Values estimated by a neural network for materials that may not exist (not first-principles results).

Calculations on Sm<sub>2</sub>CrO<sub>6</sub> [C2/c] with ML-HSE06 (remark: 4f levels left out) yield a predicted direct band gap of 3.16 eV.